Learned estimates of DFT results for materials that may not exist (not calculations):

We ran ML-r2SCAN on the (0001) surface of KLi5GdNb6O14 (P-3) and found that its ionization potential (IP) is 1.8 eV.
When S on Cl's site in ErMoO4Cl (C2/m) is calculated with ML-HSE06 (remark: further charges may be stable; 4f levels left out), the (-1/0) charge transition level above the VBM is 2.6 eV.
We ran ML-r2SCAN+U on orthorhombic Cd8Sr2Mn2Al2OsTa2V3O30 (Immm, #71) and found that its K0 is 181 GPa.
When orthorhombic Na2Sr4Re2O11 (Amm2, #38) is calculated with ML-r2SCAN, the predicted band-gap energy is 0.1 eV.
When neutral v_In in monoclinic Ni2In8Au (C2/m, #12) (In-rich conditions) is calculated with ML-r2SCAN, the energy of formation is 0.6 eV.
We ran ML-r2SCAN on the InP(110)–NiAl interface and found that its specific interface energy γi is 1.2 J/m^2.
When Pt(001)/Ti2N(101) (anti-rutile structure) is calculated with ML-r2SCAN+rVV10 (remark: this method failed a lab check), the work of separation is 4.7 J/m^2.
We ran ML-r2SCAN+U on orthorhombic SrDy2NiO5 (Immm, #71) and found that its formation energy per atom is -3.2 eV/atom.
We ran ML-HSE06 on triclinic C12H15GaO4S (P-1, #2) and found that its predicted band-gap energy is 4.5 eV.
We ran ML-r2SCAN on a-La0.58P0.42 (remark: a learned potential made the glass; the modulus is about 15% above a fully relaxed glass's) and found that its modulus of elasticity in tension is 53 GPa.
When rhombohedral Cd2SeS (R3m, #160) is calculated with ML-r2SCAN, the effective mass of electrons is 0.12 m₀.
When monoclinic Ag2SnTeO6 (C2/m, #12) is calculated with ML-r2SCAN, the effective mass of electrons is 0.3 m₀.